Machine-learning estimates, not calculations

Cu6Sn5(001) on top of W2B(101) was studied in surrogate r2SCAN+rVV10, where its work of separation equals 3.44 J/m².
BaZrO3(100) on top of KSmS2(0001) was studied in surrogate r2SCAN+rVV10, where its work of separation equals 0.59 J/m².
Within surrogate r2SCAN+rVV10, TiN(100) on top of Pd2Si(10-10) is found to have a work of separation of 1.95 J/m².
Tc(10-11) on top of ZrAl3(101) was studied in surrogate r2SCAN+rVV10, where its work of separation equals 4.32 J/m².
Ti(10-11) on top of TiSe(10-10) was studied in surrogate r2SCAN+rVV10, where its work of separation equals 2.83 J/m².
Within surrogate r2SCAN+rVV10, PdCoO2(0001) on top of InGaAs2(001) [zincblende (100)] (remark: this method failed a lab check: work of separation) is found to have a work of separation of 2.98 J/m².
Within surrogate r2SCAN+rVV10, ZrAl3(001) on top of CdCl2(0001) (remark: this method failed a lab check: work of separation) is found to have a work of separation of 0.27 J/m².
Within surrogate r2SCAN+rVV10, Pnma YCrO3(001) on Pnnm FeP2(001) is found to have a work of separation of 1.95 J/m².